Surrogate-model predictions

compound; space group; case; functional; migration barrier [eV]
SiC; P63mc; interstitial vanadium diffusion, 4H, charge state +2; ML-r2SCAN; 2.98
ZrO2; -; mobile interstitial Mo carrying total charge +2, tetragonal; ML-r2SCAN; 2.14